Surrogate-model predictions

Calculations on P on the Si sublattice and interstitial H on neighbouring sites in silicon with estimated HSE06 yield a binding energy (positive if they attract) (P_Si(+1) + H_i(-1) → P_Si–H_i(0)) of 0.95 eV.